Values estimated by a neural network for materials that may not exist

Within ML-r2SCAN+rVV10, monoclinic C4H12AlNa [P21/c] is found to have an estimated smallest direct band-gap energy Eg,dir of 5.2 eV.
Within ML-HSE06, rhombohedral LiNaSi2B2O8 [R3] is found to have an estimated smallest direct band-gap energy Eg,dir of 7.8 eV.
monoclinic MnRbGeSeS3 [P21/c] was studied in ML-HSE06, where its estimated smallest direct band-gap energy Eg,dir equals 1.7 eV.
Within ML-r2SCAN+rVV10, CsBiZn2Br8 [R-3] is found to have an estimated smallest direct band-gap energy Eg,dir of 3.2 eV.
Within ML-r2SCAN+U, monoclinic V7Li4O12 [P21] is found to have an estimated smallest direct band-gap energy Eg,dir of 0.6 eV.
Within ML-rev-vdW-DF2, triclinic SnAl4La4Cl2O12F2 [P-1] is found to have an estimated smallest direct band-gap energy Eg,dir of 4.0 eV.
monoclinic C7H6N2S5 [P21] was studied in ML-r2SCAN+rVV10, where its estimated smallest direct band-gap energy Eg,dir equals 1.9 eV.
monoclinic TaSrCaN3 [C2/c] was studied in ML-r2SCAN, where its estimated smallest direct band-gap energy Eg,dir equals 2.3 eV.
Within ML-HSE06, Na4NiRhO6 [C2] is found to have an estimated smallest direct band-gap energy Eg,dir of 1.3 eV.
Within ML-HSE06, triclinic Ta2SnO6 [P-1] is found to have an estimated smallest direct band-gap energy Eg,dir of 3.2 eV.
rhombohedral WGa3N5 [R3m] was studied in ML-GW (G0W0@r2SCAN), where its estimated smallest direct band-gap energy Eg,dir equals 2.6 eV.
Within ML-HSE06, ThHf5N8 [Pnna] is found to have an estimated smallest direct band-gap energy Eg,dir of 1.8 eV.
triclinic Ca2FeAl2HSi4LaO16 [P-1] was studied in ML-HSE06, where its estimated smallest direct band-gap energy Eg,dir equals 4.1 eV.
trigonal CeKRbF6 [P-31c] was studied in ML-r2SCAN, where its estimated smallest direct band-gap energy Eg,dir equals 3.5 eV.
Ag2Cr3TaS8 [Pmna] was studied in ML-HSE06, where its estimated smallest direct band-gap energy Eg,dir equals 1.0 eV.
triclinic Sr2AtO6H [P1] was studied in ML-HSE06, where its estimated smallest direct band-gap energy Eg,dir equals 2.9 eV.
monoclinic AgAl3Be2O7 [C2] was studied in ML-r2SCAN, where its estimated smallest direct band-gap energy Eg,dir equals 3.2 eV.
orthorhombic CH7ClNbN2O6 [Pnma] was studied in ML-r2SCAN+U+rVV10, where its estimated smallest direct band-gap energy Eg,dir equals 3.7 eV.
Within ML-r2SCAN+U, triclinic Ni3CoCa3Ba2F19 [P1] is found to have an estimated smallest direct band-gap energy Eg,dir of 1.5 eV.
Within ML-HSE06, Hf3TiO8 [P2/c] is found to have an estimated smallest direct band-gap energy Eg,dir of 4.9 eV.
Ca2MnO3F [P4/nmm] was studied in ML-HSE06, where its estimated smallest direct band-gap energy Eg,dir equals 3.0 eV.
Within ML-r2SCAN, orthorhombic PtGeO4 [Cmcm] is found to have an estimated smallest direct band-gap energy Eg,dir of 1.2 eV.
Within ML-r2SCAN+U, monoclinic BiSbO3 [Pm] is found to have an estimated smallest direct band-gap energy Eg,dir of 2.8 eV.
Within ML-HSE06, orthorhombic SnCsP [Pnma] is found to have an estimated smallest direct band-gap energy Eg,dir of 2.0 eV.